Machine-learning estimates, not calculations

When β-gallia-type Al2O3(100) covered by Ca(001) is calculated with ML-estimated r²SCAN+rVV10 (remark: this method failed a lab check: a work of adhesion's change between two substrates), the interfacial cleavage energy is 0.44 J/m². We ran ML-estimated r²SCAN+rVV10 on NiB(010) covered by PtCoO2(0001) and found that its work of separation (WoS) is 4.77 J/m². We ran ML-estimated r²SCAN+rVV10 on RuAs2(101) covered by VB(010) (remark: this method failed a lab check: work of separation) and found that its work of separation (WoS) is 3.91 J/m². When SrBi2Ta2O9(100) covered by Ge(100) is calculated with ML-estimated r²SCAN+rVV10, the work of separation (WoS) is 1.3 J/m². When K2S(111) covered by FePt(101) is calculated with ML-estimated r²SCAN+rVV10 (remark: this method failed a lab check: work of separation), the work of separation (WoS) is 0.45 J/m². When NaYS2(0001) covered by ZrSe2(0001) is calculated with ML-estimated r²SCAN+rVV10, the work of separation (WoS) is 0.36 J/m². We ran ML-estimated r²SCAN+rVV10 on BaSe3(001) covered by SrO(100) and found that its work of separation (WoS) is 0.41 J/m². We ran ML-estimated r²SCAN+rVV10 on KNdS2(0001) covered by TaSe3(10-1) (remark: this method failed a lab check: work of separation) and found that its work of separation (WoS) is 0.35 J/m². We ran ML-estimated r²SCAN+rVV10 on P4/mmm FeNi(101) on Pm-3m SrTl(111) and found that its work of separation (WoS) is 2.06 J/m². When C2/m As2Te3(001) on Fm-3m BaO(100) is calculated with ML-estimated r²SCAN+rVV10, the work of separation (WoS) is 0.57 J/m². We ran ML-estimated r²SCAN+rVV10 on SrPd5(11-21) covered by Sn(100) and found that its work of separation (WoS) is 2.72 J/m². We ran ML-estimated r²SCAN+rVV10 on Ba3SnO(100) covered by Au(100) and found that its work of separation (WoS) is 1.98 J/m². We ran ML-estimated r²SCAN+rVV10 on hexagonal C(0001) covered by LuIr2(111) and found that its work of separation (WoS) is 0.94 J/m². We ran ML-estimated r²SCAN+rVV10 on AgInO2(01-12) covered by FeNi(101) (remark: this method failed a lab check: work of separation) and found that its work of separation (WoS) is 2.05 J/m². When PbO(100) covered by TiO2(110) (P42/mnm) is calculated with ML-estimated r²SCAN+rVV10, the work of separation (WoS) is 0.37 J/m². When InSbS3(001) covered by CaTi2O4(001) is calculated with ML-estimated r²SCAN+rVV10 (remark: this method failed a lab check: work of separation), the work of separation (WoS) is 1.23 J/m². When TmTl(110) covered by CuAl(10-1) is calculated with ML-estimated r²SCAN+rVV10, the work of separation (WoS) is 2.25 J/m². When BaS(100) covered by TiB2(10-11) is calculated with ML-estimated r²SCAN+rVV10 (remark: this method failed a lab check: work of separation), the work of separation (WoS) is 0.86 J/m². We ran ML-estimated r²SCAN+rVV10 on BeSe(110) covered by RbNdS2(0001) and found that its work of separation (WoS) is 0.21 J/m². When Bi2In4S9(001) covered by TiIr3(110) is calculated with ML-estimated r²SCAN+rVV10 (remark: this method failed a lab check: work of separation), the work of separation (WoS) is 2.77 J/m². When P4/nmm AgLaOS(001) on Pm-3m TlCl(100) is calculated with ML-estimated r²SCAN+rVV10, the work of separation (WoS) is 0.78 J/m². When C2/m Ta2Te3(20-1) on Pm-3m ErMg(111) is calculated with ML-estimated r²SCAN+rVV10, the work of separation (WoS) is 1.73 J/m². We ran ML-estimated r²SCAN+rVV10 on IrGe(001) covered by NbPd3(112) and found that its work of separation (WoS) is 3.43 J/m². We ran ML-estimated r²SCAN+rVV10 on P41212 SiO2(101) on P-3m1 SrMg2Sb2(10-11) and found that its work of separation (WoS) is 1.75 J/m².